Approximate values: calculated results with some random noise added.

As for C on O's site next to F on O's site in monoclinic ZrO2 (P21/c), the metastable charge-state transition level (+1/0) under the CBM with approximate HSE06 comes out at about 2.48 eV.
Result for Si on Zn's site next to Si on Zn's site in wurtzite ZnO (P63mc) (remark: Si_Zn–Si_Zn(+4) may not be converged), approximate HSE06 level, pairing energy (> 0 is attractive) for neutral pair from neutral constituents: -2.51 eV.
At the approximate r2SCAN level, the upper limit on E_mig for 3D diffusion for diffusion of interstitial Mo in ZrSiO4 (I41/amd, zircon-type, +2 charge state, unpaired electrons: 2) is about 3.5 eV.
Note on crystalline HfTiN2 in contact with ZrO2, with 7 interfacial O atoms per nm² (remark: a learned potential made the glass; doubtful): p-type Schottky barrier height with approximate r2SCAN with HSE06 band edges is about 3.22 eV.
